Machine-learning estimates, not calculations

| compound | symmetry | case | theory | binding energy (positive if they attract) (Li_Ce(-1) + H_i(+1) → Li_Ce–H_i(0)) [eV] |
|---|---|---|---|---|
| ceria (CeO2) | Fm-3m | Li on Ce's site next to interstitial H | surrogate DFT-HSE06 | 1.09 |